ML estimates for real and hypothetical materials (not calculations).

Calculations on AgBaYS3 (space group Cmcm) with ML-r²SCAN shifted to the HSE06 gap yield a refractive index at a wavelength of 589 nm of 2.54.
Calculations on YZnAsS (space group R-3m) with ML-r²SCAN shifted to the HSE06 gap yield a refractive index at a wavelength of 589 nm of 3.37.
Calculations on CdMn3O6 (space group No. 44) with ML-r²SCAN+U shifted to the HSE06 gap yield a refractive index at a wavelength of 589 nm of 2.48.
Calculations on half-Heusler GaLiSi with ML-r²SCAN shifted to the HSE06 gap yield a refractive index at a wavelength of 589 nm of 5.29.
With ML-r²SCAN shifted to the HSE06 gap, we obtain for AgCuIn10P16 (space group No. 115) a refractive index at a wavelength of 589 nm of 3.73.
Calculations on Sc10H25C12N5 (space group C2/c) with ML-r²SCAN+rVV10 shifted to the HSE06 gap yield a refractive index at a wavelength of 589 nm of 2.55.
Calculations on BaBiIO2 (space group No. 63) with ML-r²SCAN shifted to the HSE06 gap with spin–orbit coupling yield a refractive index at a wavelength of 589 nm of 2.19.
Calculations on H22MnN12O26 (space group No. 2) with ML-r²SCAN+rVV10 shifted to the HSE06 gap yield a refractive index at a wavelength of 589 nm of 1.69.
With ML-r²SCAN shifted to the HSE06 gap, we obtain for HfO8Pt3 (space group No. 2) a refractive index at a wavelength of 589 nm of 2.75.
With ML-r²SCAN+U shifted to the HSE06 gap, we obtain for F6FeK3 (space group No. 14) a refractive index at a wavelength of 589 nm of 1.44.
Calculations on Tm2GeTe4 (space group P213) with ML-r²SCAN shifted to the HSE06 gap yield a refractive index at a wavelength of 589 nm of 4.42.
With ML-r²SCAN+rVV10 shifted to the HSE06 gap, we obtain for CeCsRbSe3 (space group No. 1) a refractive index at a wavelength of 589 nm of 2.64.
With ML-r²SCAN+U+rVV10 shifted to the HSE06 gap, we obtain for C2H18CoN2O12Mo2 (space group No. 2) a refractive index at a wavelength of 589 nm of 1.79.
With ML-r²SCAN+U shifted to the HSE06 gap, we obtain for Co2CrO24P6V3 (space group No. 146) a refractive index at a wavelength of 589 nm of 1.95.
Calculations on AsHgLiS4 (space group No. 82) with ML-r²SCAN+rVV10 shifted to the HSE06 gap yield a refractive index at a wavelength of 589 nm of 2.54.
Calculations on GaIn2Mn5O24V2 (space group No. 36) with ML-r²SCAN+U shifted to the HSE06 gap yield a refractive index at a wavelength of 589 nm of 2.48.
Calculations on C10H10B2F4 (space group No. 11) with ML-r²SCAN+rVV10 shifted to the HSE06 gap yield a refractive index at a wavelength of 589 nm of 1.78.
With ML-r²SCAN shifted to the HSE06 gap, we obtain for LaLi3Se6Y2 (space group No. 12) a refractive index at a wavelength of 589 nm of 2.60.
With ML-r²SCAN shifted to the HSE06 gap, we obtain for AcFeS4Y (space group No. 14) a refractive index at a wavelength of 589 nm of 2.72.
Calculations on SrBiNpO6 (space group P-31c) with ML-r²SCAN shifted to the HSE06 gap with spin–orbit coupling yield a refractive index at a wavelength of 589 nm of 2.32.
Calculations on KSbB2S6 (space group Pmn21) with ML-r²SCAN shifted to the HSE06 gap yield a refractive index at a wavelength of 589 nm of 2.58.
With ML-r²SCAN shifted to the HSE06 gap, we obtain for CaO6Se2 (space group No. 14) a refractive index at a wavelength of 589 nm of 1.82.
Calculations on Li2MnO7Sn2 (space group No. 1) with ML-r²SCAN+U shifted to the HSE06 gap yield a refractive index at a wavelength of 589 nm of 2.12.
Calculations on pyrite-type S2Zn with ML-r²SCAN shifted to the HSE06 gap yield a refractive index at a wavelength of 589 nm of 2.81.
With ML-r²SCAN+rVV10 shifted to the HSE06 gap, we obtain for C15H10BBrF2N2 (space group P-1) a refractive index at a wavelength of 589 nm of 2.28.
With ML-r²SCAN shifted to the HSE06 gap, we obtain for Na2Sr6Nb2O9(PO4)2 (space group P-3m1) a refractive index at a wavelength of 589 nm of 1.84.
With ML-r²SCAN+rVV10 shifted to the HSE06 gap, we obtain for BaI4Rb2 (space group No. 12) a refractive index at a wavelength of 589 nm of 1.80.
Calculations on Cs2O6RbS3Sb3 (space group No. 201) with ML-r²SCAN shifted to the HSE06 gap yield a refractive index at a wavelength of 589 nm of 1.97.
Calculations on Ag2FeH5 (space group No. 71) with ML-r²SCAN+U shifted to the HSE06 gap yield a refractive index at a wavelength of 589 nm of 3.21.
With ML-r²SCAN shifted to the HSE06 gap, we obtain for Y2(CN2)3 (space group P4/mmm) a refractive index at a wavelength of 589 nm of 2.05.
With ML-r²SCAN shifted to the HSE06 gap, we obtain for BeCs2La4O8 (space group No. 69) a refractive index at a wavelength of 589 nm of 1.97.
Calculations on FeMoO6Sr2 (space group No. 1) with ML-r²SCAN+U shifted to the HSE06 gap yield a refractive index at a wavelength of 589 nm of 2.22.